| Compound | Functional | Remark | ΔE_form [eV atom⁻¹] |
|---|---|---|---|
| amorphous Si15Ga12Sb10Se63 | ML-r2SCAN+D3 | a learned potential made the glass | -0.41 |
| a-Si₀.₉Sr₀.₀₅Ti₀.₀₅O₁.₁₆N₀.₅₂ | ML-r2SCAN meta-GGA | a learned potential made the glass | -2.28 |
| a-SiO₂–SrO–Ta₂O₅ (45.6 mol% SiO₂, 43.3 mol% SrO, 11.1 mol% Ta₂O₅) | ML-r2SCAN meta-GGA | a learned potential made the glass | -3.13 |
| amorphous Si16As14Ge6Se64 | ML-r2SCAN+D3 | a learned potential made the glass | -0.23 |
| a-MgO–Ta₂O₅–Al₂O₃ (69.3 mol% MgO, 26.1 mol% Ta₂O₅, 4.6 mol% Al₂O₃) | ML-r2SCAN meta-GGA | a learned potential made the glass | -2.95 |
| a-S₈₄Sb₇Se₆Si₃ | ML-r2SCAN+D3 | a learned potential made the glass | -0.02 |
| a-SiO₂-La₂O₃-Y₂O₃ (molar ratio 90.1:7.1:2.7) | ML-r2SCAN meta-GGA | a learned potential made the glass | -3.06 |
| amorphous Sr37Sc27La20As16 oxide | ML-r2SCAN meta-GGA | a learned potential made the glass | -3.16 |
| a-Y₂O₃–SiO₂–SrO (24.2 mol% Y₂O₃, 47.2 mol% SiO₂, 28.6 mol% SrO) | ML-r2SCAN meta-GGA | a learned potential made the glass | -3.40 |
| a-SrO–SiO₂–Al₂O₃–Ta₂O₅ (44.6 mol% SrO, 34.9 mol% SiO₂, 10.8 mol% Al₂O₃, 9.6 mol% Ta₂O₅) | ML-r2SCAN meta-GGA | a learned potential made the glass | -3.15 |
| a-GeO₂–Ta₂O₅–TiO₂ (71 mol% GeO₂, 18.3 mol% Ta₂O₅, 10.7 mol% TiO₂) | ML-r2SCAN meta-GGA | a learned potential made the glass | -2.46 |
| a-Al₂O₃-GeO₂ (molar ratio 62.6:37.4) | ML-r2SCAN meta-GGA | a learned potential made the glass | -2.85 |
| amorphous Mg36Si30Ta29Al5 oxynitride with 40% N | ML-r2SCAN meta-GGA | a learned potential made the glass | -2.15 |
| amorphous Al53Ga37Mg10 oxide | ML-r2SCAN meta-GGA | a learned potential made the glass | -2.77 |
| a-TiO₂-SiO₂ (molar ratio 52:48) | ML-r2SCAN meta-GGA | a learned potential made the glass | -2.94 |
| a-S₅₆As₂₂Ga₁₁Se₁₁ | ML-r2SCAN+D3 | a learned potential made the glass | -0.18 |
| a-Te₄₄Ge₃₃As₁₆Se₇ | ML-r2SCAN+D3 | a learned potential made the glass | 0.06 |
| amorphous Ni69Y31 oxide | ML-r2SCAN meta-GGA | a learned potential made the glass | -2.47 |
| a-Al₀.₅₆Si₀.₃₂Sr₀.₁₂O₁.₂N₀.₂₆ | ML-r2SCAN meta-GGA | a learned potential made the glass | -2.72 |
| a-Si₀.₆₈Ti₀.₃₂O₁.₀₈N₀.₆₁ | ML-r2SCAN meta-GGA | a learned potential made the glass | -2.20 |
| a-Te₄₂Ge₂₉Si₁₃As₁₀S₆ | ML-r2SCAN+D3 | a learned potential made the glass | 0.03 |
| amorphous Al60Sb40 oxynitride with 24% N | ML-r2SCAN meta-GGA | a learned potential made the glass | -2.07 |
| a-Se₄₉As₃₀Sb₂₁ | ML-r2SCAN+D3 | a learned potential made the glass | -0.06 |
| amorphous Si72La19Y9 oxide | ML-r2SCAN meta-GGA | a learned potential made the glass | -3.15 |
| a-Ge₃₂S₃₀Se₂₇Sb₁₁ | ML-r2SCAN+D3 | a learned potential made the glass | -0.19 |
| a-Si₀.₆₅Sr₀.₁₈Mg₀.₁₇O₁.₀₆N₀.₃₉ | ML-r2SCAN meta-GGA | a learned potential made the glass | -2.46 |
| amorphous Si57Mg43 oxynitride with 28% N | ML-r2SCAN meta-GGA | a learned potential made the glass | -2.36 |
| amorphous Si79Y21 oxynitride with 34% N | ML-r2SCAN meta-GGA | a learned potential made the glass | -2.38 |
| amorphous Si86Sc9Ti5 oxide | ML-r2SCAN meta-GGA | a learned potential made the glass | -2.99 |
| a-Te₄₆Si₂₅Se₁₂S₁₁Ge₆ | ML-r2SCAN+D3 | a learned potential made the glass | -0.13 |
| a-Si₀.₈₆Mg₀.₁₄O₁.₄N₀.₃₁ | ML-r2SCAN meta-GGA | a learned potential made the glass | -2.51 |
| a-S₄₁As₂₄Sb₁₅Si₁₂Se₈ | ML-r2SCAN+D3 | a learned potential made the glass | -0.25 |